Values estimated by a neural network for possibly hypothetical materials (not first-principles results)

| Formula | Space group | System | Functional | Remark | Result |
|---|---|---|---|---|---|
| ErMo2SbO9 | C2/c, #15 | - | an ML model of a calculation of effective masses (r2SCAN on HSE06's structure, without spin-orbit coupling) | - | average effective mass of holes 12.1 m₀ |
| In0.25Al0.75As0.4375Sb0.5625/In0.8125Al0.1875As0.6875Sb0.3125, coherently strained to (001)-oriented InAs | - | - | ML-HSE06 with spin–orbit coupling | this method failed a lab check | conduction-band offset (In0.8125Al0.1875As0.6875Sb0.3125 minus In0.25Al0.75As0.4375Sb0.5625) -0.89 eV |
| Ag2CdTiS4 | P-4n2 | at 300 K | ML-DFT-r2SCAN | - | isotope-pure lattice thermal conductivity (LTC) 0.69 W m⁻¹ K⁻¹ |
| LuIn/amorphous ZrO2 stack | - | - | ML-DFT-r2SCAN | a learned potential made the glass; this method failed a lab check | effective work function of the metal on the dielectric 3.57 eV |
| amorphous P21Sn26As23Se30 | - | - | ML-r2SCAN+rVV10 | a learned potential made the glass | density 4.92 g/cm^3 |
| Rb3VO3S | P21/m, #11 | chlorine-on-oxygen substitution | ML-DFT-HSE06 | further charges may be stable | (+/0) CTL above the VBM 2.00 eV |
| Sr3Ca2Ta2Fe2O13 | P2 | - | ML-DFT-HSE06 | - | electronic dielectric constant 4.33 |
| Ta alloyed with Bi (T = 850 K) | - | - | ML-DFT-r2SCAN | - | free energy of grain boundary segregation -0.70 eV |
| Ra2PbTiO6(112) surface | P4mm, #99 | - | ML-DFT-r2SCAN | - | E_surf 0.96 J m⁻² |
| VZr4Th16(10-1) surface | C2/c, #15 | - | ML-DFT-r2SCAN | - | WF 3.28 eV |
| MgNi2(PO4)2 | R-3 | - | ML-r2SCAN+U | - | E_form -2.30 eV/atom |
| TlBaVS4 | P21/m, #11 | - | ML-r2SCAN and r2SCAN+rVV10 | - | electronic dielectric constant 5.77 |